* Hf₃Mg₂Co₃Si₁₀ in Pnma, orthorhombic: ML-PBEsol formation energy per atom -0.55 eV/atom
* BiUO₄F in C2/m, monoclinic, (110) slab, from the bulk band edges: ML-HSE06 ionisation energy 7.90 eV
* PtGa2 on AlN(000-1): ML-r2SCAN energy per unit interface area 1.88 J/m^2
* Bi(011̄2)/ZrNCl monolayer junction: ML-r2SCAN+rVV10 rigid work of separation 0.25 J/m^2
* Y₄Cu₂O₉ in P4̄2₁c, tetragonal: ML-r2SCAN+U and HSE06 ε(0) 15.7
* scheelite-type HfGeO₄(001) with an anti-ThCr2Si2-type Gd₂BiO₂(001) overlayer: ML-r2SCAN+rVV10 (remark: this method failed a lab check) W_sep 2.27 J/m^2
* Tb₄PTe₃ in R3̄m, rhombohedral, (011̄8) slab: ML-RPBE hydrogen adsorption energy calculated with the RPBE functional -0.03 eV
* Cu₇Si₇Pd₁₂ in Pbam, orthorhombic, (110) slab: ML-RPBE hydrogen adsorption energy calculated with the RPBE functional -0.26 eV